# Predictions of a model fitted to DFT for possibly hypothetical materials (not simulated directly)

When a ReV gate on a-Al2O3 is calculated with ML-DFT (r2SCAN) (remark: a learned potential made the glass), the unrelaxed work of adhesion is 2.67 J/m2.
When a Ru gate on a-HfSiO4 is calculated with ML-DFT (r2SCAN) (remark: a learned potential made the glass), the unrelaxed work of adhesion is 1.10 J/m2.
We ran ML-DFT (r2SCAN) on a Sr3Fe gate on a-HfSiO4 (remark: a learned potential made the glass) and found that its unrelaxed work of adhesion is 2.55 J/m2.
We ran ML-DFT (r2SCAN) on crystalline Hf3TaN4 on amorphous SiO2 (remark: a learned potential made the glass) and found that its unrelaxed work of adhesion is 0.54 J/m2.
When a largely disordered HfIr gate on a-HfO2, with 4.5 O/nm² at the interface is calculated with ML-DFT (r2SCAN) (remark: a learned potential made the glass), the unrelaxed work of adhesion is 4.19 J/m2.
When a crystalline Mg3W gate on a-SiO2 is calculated with ML-DFT (r2SCAN) (remark: a learned potential made the glass), the unrelaxed work of adhesion is 1.86 J/m2.
We ran ML-DFT (r2SCAN) on a V3Zr gate on a-ZrO2, with 7 O/nm² at the interface (remark: a learned potential made the glass) and found that its unrelaxed work of adhesion is 3.24 J/m2.
We ran ML-DFT (r2SCAN) on a crystalline Tc3Re gate on a-HfO2, with 4.5 O/nm² at the interface (remark: a learned potential made the glass) and found that its unrelaxed work of adhesion is 2.35 J/m2.
We ran ML-DFT (r2SCAN) on a Nb3Pd gate on a-Al2O3 (remark: a learned potential made the glass) and found that its unrelaxed work of adhesion is 2.19 J/m2.
When a RhZr gate on a-HfO2 is calculated with ML-DFT (r2SCAN) (remark: a learned potential made the glass), the unrelaxed work of adhesion is 3.22 J/m2.
When a crystalline Sc3TaN4 gate on a-HfSiO4, with 7 O/nm² at the interface is calculated with ML-DFT (r2SCAN) (remark: a learned potential made the glass), the unrelaxed work of adhesion is 3.19 J/m2.
When a crystalline MoC gate on a-HfSiO4 is calculated with ML-DFT (r2SCAN) (remark: a learned potential made the glass), the unrelaxed work of adhesion is 0.88 J/m2.
We ran ML-DFT (r2SCAN) on a crystalline Hf3TaN4 gate on a-Al2O3, with 2 O/nm² at the interface (remark: a learned potential made the glass) and found that its unrelaxed work of adhesion is 3.10 J/m2.
When a La3Pt gate on a-HfO2, with 7 O/nm² at the interface is calculated with ML-DFT (r2SCAN) (remark: a learned potential made the glass), the unrelaxed work of adhesion is 3.49 J/m2.
When a largely disordered AgRe gate on a-HfO2, with 4.5 O/nm² at the interface is calculated with ML-DFT (r2SCAN) (remark: a learned potential made the glass), the unrelaxed work of adhesion is 2.27 J/m2.
When a largely disordered CrTi gate on a-ZrO2 is calculated with ML-DFT (r2SCAN) (remark: a learned potential made the glass), the unrelaxed work of adhesion is 4.67 J/m2.